## Hf$_{2}$NiCu$_{3}$Al$_{2}$ [No. 156]
ML-DFT (r2SCAN) results
elastic tensor component C$_{44}$: 79 GPa

## NaAc$_{4}$CuO$_{8}$ [No. 65]
ML-DFT (r2SCAN) results
r2SCAN band gap before spin-orbit correction: 0.9 eV

## CsRbCdI$_{4}$ [No. 11]
ML-r²SCAN+rVV10 results
m$_{dh}$*: 2.3 m_e

## Mg$_{2}$PbNbO$_{6}$ [No. 1]
ML-r²SCAN+U and HSE06 results
maximum longitudinal piezoelectric voltage coefficient g$_{33}$*: 48 mV m/N